Rough figures, taken from calculations and perturbed at random.

The approximate r²SCAN+rVV10 with HSE06 band edges data give the valence offset (film less substrate) for rhombohedral CaMgC2O6(10-14) with a tetragonal platinum(II) sulfide (112) overlayer as about 3.05 eV.
According to approximate r²SCAN, the transition level above valence band (0/-2) for C on B's site next to a vacancy of N in h-BN (P63/mmc) (remark: C_B–v_N can rearrange into a lower defect) equals 3.27 eV.
If you need the transition level above valence band (0/-2) for substitutional N on the O site complexed with a H interstitial in cubic yttrium(III) oxide (Ia-3), approximate PBE0 gives about 5.08 eV.
The predicted transition level above valence band (-2/-4) for substitutional Ge on the Si site complexed with substitutional Ge on the Si site in β-trisilicon tetranitride (P63/m) (remark: Ge_Si–Ge_Si(-4) has rearranged away from the named sites; Ge_Si–Ge_Si(-4) may not be converged; some electrons of Ge_Si–Ge_Si(-4) may be the host's own), using approximate PBE0, is about 6.2 eV.
Using approximate HSE06, we find that the binding energy (positive if they attract) (between neutral defects) for B on a lattice site complexed with Ge on a lattice site in elemental silicon (Si) is 0.1 eV.
The approximate HSE06 prediction for the binding energy (positive if they attract) (Fermi level at the host's own trapped hole's level) of substitutional Al on the Ga site complexed with substitutional Ti on the Ga site in beta-gallia (C2/m) is -0.2 eV.
